Approximate values from a learned model

## β-Al0.75In0.5Ga0.75O3/β-Ga0.5Al1.5O3 heterojunction, pseudomorphic on β-Ga2O3(001)
an ML model of a dielectric-dependent hybrid + spin-orbit coupling results
remark: this method failed a lab check
VBO (β-Al0.75In0.5Ga0.75O3 − β-Al1.5Ga0.5O3): 0.42 eV

## F-43m BeSe(110) on Immm LiC(101)
ML-r2SCAN+rVV10 with HSE06 band edges results
VBO (BeSe − LiC): 1.66 eV

## Pd(001)/RhSi(110) (FeSi type)
ML-r2SCAN+rVV10 results
remark: this method failed a lab check
work of interfacial separation per unit area: 3.86 J m⁻²

## Cu2NpBr6 (R-3)
ML-DFT-HSE06 results
predicted Eg: 2.07 eV

## amorphous Si53Al24Bi13P10 oxide
ML-r2SCAN+rVV10 results
remark: a learned potential made the glass
elastic modulus: 63 GPa

## Nb2Ca5O10 (C2)
ML-r2SCAN+rVV10 results
B0: 111 GPa

## Y2Ca3Sb4 (Cc), paired Sb-on-Ca and Ca-on-Sb antisites, charge: 0
ML-DFT-r2SCAN results
defect formation energy E_form of a closely spaced antisite pair: 4.38 eV

## TiAg3Y3S8 (R-3m)
ML-r2SCAN+rVV10 results
remark: without LO-TO splitting
highest phonon wavenumber at q = 0 (without LO–TO splitting): 316 cm-1

## LiB6O9F (Pna21), Li vacancy
ML-r2SCAN with HSE06 band edges results
remark: further charges may be stable
trap level Et − Ev (1+/0): 0.79 eV

## amorphous silicon tungsten oxynitride (W/(Si+W) = 0.11, N/(N+O) = 0.3)
ML-DFT-r2SCAN results
remark: a learned potential made the glass
static dielectric constant ε0: 5.93

## C6H10CoO6 (C2/c)
ML-DFT-r2SCAN results
B0: 23.8 GPa

## CrCaAs (P4/nmm)
ML-DFT-r2SCAN results
formation energy per atom: -0.86 eV atom⁻¹

## ZrThO4 (P2/c)
ML-DFT-r2SCAN results
static dielectric constant κ: 22.6

## Ag(111)/Ni2B(101) (CuAl2 type)
ML-r2SCAN+rVV10 results
remark: this method failed a lab check
work of interfacial separation per unit area: 2.76 J m⁻²

## Rh3Ca2Si (R-3m), Ca vacancy diffusion, path: the easiest
ML-r2SCAN on a learned potential's paths results
migration energy: 0.77 eV

## MgAg2TeSe2S2 (Fmm2), Al dopant on a Mg site
ML-DD-RSH-CAM results
remark: further charges may be stable
trap level Et − Ev (0/1-): 0.91 eV

## KNaLiAs (P-3m1)
ML-DFT-r2SCAN results
B0: 20.0 GPa

## Hg4Ag3CuSe4I4 (Pmma), H interstitial
ML-r2SCAN+rVV10 with HSE06 band edges results
remark: further charges may be stable
trap level Et − Ev (1+/0): 0.84 eV

## γ-Ta2Ba4O9 (P63/m), (0001)-oriented surface, from the bulk band edges
ML-DFT-HSE06 results
E_vac − E_VBM: 4.14 eV

## amorphous Ga0.72Ge0.18Hf0.07Sn0.03O1.64
ML-r2SCAN+rVV10 results
remark: a learned potential made the glass
ρ: 5.49 g/cc

## IrPdTe6 (R-3)
ML-DFT-PBEsol results
electron-phonon resistivity at 300 K: 49 μΩ-cm

## CoCd2S3 (Pm)
ML-DFT-r2SCAN results
formation energy per atom: -0.65 eV atom⁻¹

## Zn0.4375Mg0.5625S0.5625Se0.4375/Cd0.1875Zn0.8125Se heterojunction, pseudomorphic on GaAs(001)
ML-HSE06 + spin-orbit coupling results
remark: this method failed a lab check
VBO (Zn0.4375Mg0.5625S0.5625Se0.4375 − Zn0.8125Cd0.1875Se): -0.82 eV

## amorphous Sr0.65Ta0.21Si0.14O1.455
ML-r2SCAN+rVV10 results
remark: a learned potential made the glass
elastic modulus: 62 GPa

## β-Al0.25In0.5Ga1.25O3/β-In0.5Al1.5O3 heterojunction, pseudomorphic on β-Al1.5In0.25Ga0.25O3(010)
an ML model of a dielectric-dependent hybrid + spin-orbit coupling results
remark: this method failed a lab check
VBO (β-Al0.25In0.5Ga1.25O3 − β-Al1.5In0.5O3): 0.42 eV

## K2Mn6As6W3O33 (C2)
ML-r2SCAN+U and HSE06 results
high-frequency dielectric constant: 3.61

## Au3Ga7VHf3 (Im-3m)
ML-DFT-r2SCAN results
G-modulus: 56 GPa

## Al0.6875In0.3125As/Al0.125In0.875P heterojunction, pseudomorphic on GaAs(001)
ML-HSE06 + spin-orbit coupling results
remark: this method failed a lab check
CBO (In0.875Al0.125P − In0.3125Al0.6875As): -0.24 eV

## ordered BeZn0.4Cd0.6Se2 (Cm), temp. 300 K
ML-DFT-r2SCAN results
lattice thermal conductivity κ_pure of isotopically pure material: 6.8 W/mK

## BaSnO3/LaScO3 on Ba0.5Ca0.5TiO3(001)
an ML model of a dielectric-dependent hybrid + spin-orbit coupling results
remark: this method failed a lab check
VBO (BaSnO3 − LaScO3): -0.81 eV

## Ca8In2CuNi (I4)
ML-DFT-r2SCAN results
predicted Eg: 0.00 eV

## Hg2Cu7Ta8 (I4/mmm), neutral Ta vacancy, Ta-rich regime
ML-DFT-r2SCAN results
energy of formation: 1.94 eV